Approximate values: calculated results with some random noise added.

Estimated segregation energy relative to bulk silicon for Tl_Ge or Tl_Si at the Ge/Si(001) interface (1.69×10¹⁴/cm²) (approximate HSE06): -0.44 eV.
Within approximate r²SCAN, the metastable ε(4+/5+) − Ev for the sulfur-hydrogen pair (S_O–Hᵢ) in β-gallium oxide (No. 12) (remark: S_O–H_i(+5) may not be converged; the host may rearrange around S_O–H_i(+5)) comes to -0.29 eV.
Here the metastable ε(1−/0) − Ev for the nitrogen-vacancy pair (N_P–V_In) in zinc-blende indium phosphide (remark: N_P–v_In(0) can rearrange into a lower defect; the host may rearrange around N_P–v_In(0); N_P–v_In can rearrange into a lower defect) is given by approximate r²SCAN as 0.04 eV.
Estimated dopant energy in bulk In₀.₂₅Ga₀.₇₅N relative to bulk GaN for substitutional As on the N site at the In₀.₂₅Ga₀.₇₅N/GaN(0001) interface (2.85×10¹⁴/cm²) (approximate r²SCAN): about -0.37 eV.
If you need the segregation energy relative to bulk silicon for Pb in place of Ge or Si at the interface of Si on Si0.75Ge0.25(001) (0.83×10¹⁴ per cm²) (remark: the alloy is an ordered stand-in), approximate r²SCAN gives about -0.01 eV.
For reference, the approximate r²SCAN grain boundary segregation free energy for Cl in the Ta matrix (T = 900 K) is -3.2 eV.
This section concerns Zn on In's site next to Zn on In's site in bixbyite In2O3 (Ia-3), whose metastable Ec − ε(1−/0) in approximate HSE06 is about 0.8 eV.
Result for a substitutional Zn impurity (Ge or Si site) at the Si₀.₇₅Ge₀.₂₅-on-Si(001) interface (1.69×10¹⁴/cm²) (remark: the alloy is an ordered stand-in), approximate r²SCAN level, E(solute at interface) − E(solute in bulk Si₀.₇₅Ge₀.₂₅): about 0.0 eV.
[approximate HSE06] The Eb for neutral pair from neutral constituents (> 0 is attractive) for the tungsten-hydrogen pair (W_Hf–Hᵢ) in monoclinic HZO (No. 7, ordered alloy phase) is 1.90 eV.
Evaluating the ideal work of separation for Na (110)/VN (001) with approximate r²SCAN+rVV10 gives about 0.5 J m-2.
For In2Se3-tet on GeSe, the CBO (top layer − the bottom layer) expected from approximate r²SCAN+rVV10 with HSE06 band edges is about -0.42 eV.
The table lists the approximate r²SCAN segregation energy relative to bulk germanium for Cl in an interfacial interstitial site of the Ge-on-Si(110) heterostructure (0.8×10¹⁴/cm²) (remark: another sort of site lies lower) as about 0.0 eV.
In this work, the 3D migration barrier for interstitial oxygen diffusion in fcc platinum at the approximate r²SCAN level is about 1.36 eV.
Entry for the crystalline IrNb–Al₂O₃ interface, with 2 interfacial O atoms per nm² (remark: a learned potential made the glass; doubtful): approximate r²SCAN with HSE06 band edges barrier height ΦBp = 3.5 eV.
